Neither calculated nor measured, every value below is a machine-learned model's estimate of what the named method would find. Some random noise has been added.

The ML-predicted r²SCAN value of the segregation energy (final minus initial energy as the dopant leaves the semiconductor interior for the best interface site) for LaB₆ on Si (100) with the Zr interstitial at the interface (remark: an idealized interface) is -2.27 eV.
The predicted pair binding energy (neutral pair from neutral constituents, positive means attraction) for N on Ge's site next to Ru on Ge's site in diamond-cubic Ge (Fd-3m), using ML-predicted HSE06, is 1.24 eV.
For the best-site segregation energy (interface minus semiconductor interior) of the Ag_i defect where NbGe₂ meets Si (100) (remark: an idealized interface), ML-predicted r²SCAN yields -2.51 eV.
[ML-predicted HSE06] The association energy (energy released on pairing) for neutral defects for a complex of Hf at an interstitial site and Ag at an interstitial site in zinc-blende Si₀.₅Ge₀.₅ (ordered alloy) is 1.1 eV.
In ML-predicted HSE06, the E$_{b}$ (neutral pair from neutral constituents, energy released on pairing) associated with a hydrogen–oxygen defect pair (H$_{i}$–O$_{i}$) in cubic ZnTe is 2.9 eV.
With ML-predicted HSE06, the E_bind (energy cost of separating the pair) for neutral defects for the magnesium–platinum complex (Mg_Si–Pt_i) in 4H-carborundum is 3.9 eV.
System: the Zr_i defect in the interfacial region of Sn/Si (110) (remark: an idealized interface); functional: ML-predicted r²SCAN; segregation energy (negative when the best interface site is more stable than a site inside the semiconductor): -2.8 eV.
For a system consisting of the PtGe₂ (CaCl2 type)/Si (100) interface with an extra F atom between lattice sites (remark: an idealized interface), the ML-predicted r²SCAN bulk-to-interface segregation energy is -0.9 eV.
For a system consisting of B on a host lattice site at the buried interface of ErSi-covered SiGe (100) (remark: an idealized interface), the ML-predicted r²SCAN segregation energy (dopant energy at the best interface site minus that inside the semiconductor) is -0.4 eV.
In ML-predicted HSE06, the binding energy (positive if they attract) (between neutral defects) associated with a Ru–P defect pair (Ru_Ga–P_As) in GaAs (gallium arsenide) is 0.1 eV.
Note that the ML-predicted HSE06 total complex binding energy (summed formation energies of the neutral constituents minus that of the neutral cluster) for a dopant-vacancy complex of composition PBi3V in diamond cubic Si (Fd-3m) is 6.94 eV.
For Sb (0001)/AlN (112̄0) with 0.71 ML of S between film and substrate (remark: this method failed its lab check), the relaxed work of separation (impurity left on the energetically preferred surface) at the ML-predicted r2SCAN+rVV10 level of theory is 0.3 J/m2.
Note on the Bi–P complex (BiO–PLa) in hexagonal La2O3: binding energy (neutral pair from neutral constituents, positive means attraction) with ML-predicted HSE06 is 3.41 eV.
